{"formula": "rhombohedral AgInO₂(011̄2)/monoclinic LaNbO₄(110)", "xc": "ML-r2SCAN+rVV10", "shortest distance across [Å]": 2.18}
{"formula": "Fe₁₃Al₂Si₂B₅", "sg": "P4mm, tetragonal", "xc": "ML-r2SCAN", "cohesive energy with spin-orbit coupling [eV/atom]": 5.09}